GeIr₂Mg₃ (P4/mmm, No. 123) by ML-r2SCAN -> E_f -0.32 eV atom⁻¹
Al₂LaPd₄Y (P6̄m2, No. 187), neutral Vac_Al defect, Al-rich conditions by ML-r2SCAN -> E_form 2.41 eV
Al21Fe9Si6Ge (I4mm) by ML-revTPSS -> E_f -0.31 eV atom⁻¹
GeSc₁₂Si₈Te₃ (P4mm, No. 99), (001)-oriented surface by ML-r2SCAN -> Ead of N using r²SCAN -0.47 eV
Ca₃Ge₃K₂O₁₀ (C2/c, No. 15), (101̄)-oriented surface by ML-r2SCAN -> ionization potential 5.38 eV
Ag₆GeO₈S (I4₁/amd, No. 141), La_O defect by an ML model of the study of a defect (r2SCAN, against HSE06's band edges) (remark: further charges may be stable) -> E_f(defect) at EF = (EV + EC)/2 for the most favorable chemical potentials 5.54 eV
Ac₄Er₂S₁₅Ti₃ (P1̄, No. 2) by ML-r2SCAN+rVV10 -> effective mass of electrons 1.94 m_0
As₃Se₆Tb (P2₁/m, No. 11), (100)-oriented surface by ML-r2SCAN (remark: 4f levels left out) -> ionization potential 5.09 eV
Au(001) coating on Sn-terminated CaSnO₃(010) (orthorhombic perovskite type) by ML-r2SCAN+rVV10 with HSE06 band edges -> Schottky barrier Φn 1.85 eV
InOU₂ (Cmcm, No. 63) by ML-r2SCAN -> E_f -1.35 eV atom⁻¹
Co₁₅F₄₅Mn₇ (R3̄m, No. 166) by ML-r2SCAN+U and HSE06 -> static k value 6.37
Ge₃SnSr (R3̄m, No. 166) by ML-r2SCAN -> ρ(300 K) 55 uOhm cm
InN₃O₉ (Cc, No. 9), F_O defect by ML-DD-RSH-CAM (remark: further charges may be stable) -> (1+/0) thermodynamic transition level above the valence band edge 3.83 eV
Ag₂Ba₃Sc₂ (C2/m, No. 12) by ML-r2SCAN -> bulk modulus K 21.3 GPa
NNi₂Si (Amm2, No. 38) by ML-r2SCAN -> E_f -0.30 eV atom⁻¹
Al₄Ba₇Ge₉ (Fmm2, No. 42) by ML-r2SCAN -> free-carrier plasma frequency 1.69 eV
As₅La₃Ti (P6₃/mcm, No. 193) by ML-r2SCAN -> shear modulus μ 41.7 GPa
CuHfTi₂ (P4/mmm, No. 123) by ML-r2SCAN -> E_f -0.03 eV atom⁻¹
BaHgS₂ (Pmc2₁, No. 26), (010)-oriented surface, from the bulk band edges by ML-HSE06 -> ionization potential 6.28 eV
Se₀.₈₇Y₀.₁Ga₀.₀₃ glass by ML-r2SCAN with HSE06's shift (remark: a learned potential made the glass; this method failed a lab check) -> predicted Eg (Tauc) 1.45 eV
interface between Er₅Si₃ and Si(110), with segregated Te by ML-r2SCAN -> interfacial energy per unit area (γ_int) 0.30 J/m^2
PdCoO₂(011̄2)/LaCuO₂(011̄2) Schottky contact, lattice match 2 by ML-r2SCAN+rVV10 with HSE06 band edges (remark: this method failed a lab check) -> Schottky barrier Φn 2.19 eV
Sc3Ag (Immm), (110) surface by ML-PBEsol -> WF 3.46 eV
La₂Sn₃Zn₂ (Cmcm, No. 63), (100)-oriented surface by ML-r2SCAN -> Ead of H using r²SCAN -0.34 eV
Se₀.₆₆Zn₀.₂₄Ge₀.₁ glass by ML-r2SCAN+rVV10 (remark: a learned potential made the glass) -> energy of formation -0.34 eV atom⁻¹
CaAl2O4 (P21/c), La on Ca's site, in the growth that favours it most by ML-r2SCAN with HSE06 band edges (remark: further charges may be stable) -> defect formation energy at mid-gap -1.21 eV
Ir5Zn2GeB2 (P4/mbm), (110) surface by ML-r2SCAN -> CO adsorption energy (r2SCAN) -1.67 eV
GeSe₃Tl (P1, No. 1) by ML-r2SCAN+rVV10, quasi-harmonic to first order -> mean linear thermal expansion coefficient at 300 K from r2SCAN 19.8 ppm/K
interface between Nb₅Sb₄ and α-Ga₂O₃(0001) by ML-r2SCAN with HSE06 band edges (remark: this method failed a lab check) -> Schottky barrier Φn 1.07 eV
Cu2CdSnS4 (I-42m), Mg on Cu's site by ML-r2SCAN with HSE06 band edges (remark: further charges may be stable) -> (1+/0) thermodynamic transition level above the valence band edge 1.07 eV
TaN(112̄0) (P6̄m2)/Hg₃S₂Cl₂(100) Schottky contact by ML-r2SCAN+rVV10 with HSE06 band edges (remark: this method failed a lab check) -> Schottky barrier Φn 0.65 eV
O₆Sc₃Tm (Ia3̄, No. 206) by ML-r2SCAN, quasi-harmonic to first order -> mean linear thermal expansion coefficient at 300 K from r2SCAN 6.9 ppm/K